Output of a DFT surrogate (not simulated directly):

ML-r²SCAN+rVV10 run on C24H24BN [I-42m] finished: predicted band gap = 3.7 eV
ML-OFR2 run on BaYIn2SnAu2 [P-6m2] finished: predicted band gap = 0.0 eV
ML-r2SCAN run on Zr2BaF10 [C2/c] finished: predicted band gap = 6.8 eV
ML-r2SCAN run on Bi2Te2Se [R-3m] finished: predicted band gap = 0.7 eV
ML-r²SCAN+rVV10 run on ordered Cs0.5RbNa1.5Bi [Pmmn] finished: predicted band gap = 0.3 eV
ML-r2SCAN run on AlGa2Rh [P63/mmc] finished: predicted band gap = 0.0 eV
ML-r2SCAN run on Au15Ag4Fe2La25 [Fdd2] finished: predicted band gap = 0.0 eV
ML-r²SCAN+rVV10 run on GaScMgCl6 [P-31c] finished: predicted band gap = 2.8 eV
ML-r2SCAN run on Rb2BaHf3NiP2S9 [Cmcm] finished: predicted band gap = 0.5 eV
ML-r²SCAN+rVV10 run on DyCsGeI6 [P312] (remark: 4f levels left out) finished: predicted band gap = 3.3 eV
ML-r2SCAN run on Hf3PtSb7 [Pnma] finished: predicted band gap = 0.0 eV
ML-r2SCAN run on LaRhAl3 [Pnma] finished: predicted band gap = 0.0 eV
ML-r2SCAN run on Sb3At2Pb3ClO6 [I4mm] finished: predicted band gap = 1.0 eV
ML-r2SCAN run on NbPbF7 [P21/m] finished: predicted band gap = 4.7 eV
ML-r2SCAN run on Ba2In2Ge2Te5Pt [Cm] finished: predicted band gap = 0.6 eV
ML-r²SCAN+rVV10 run on CrDyGeO5 [C2/c] (remark: 4f levels left out) finished: predicted band gap = 2.4 eV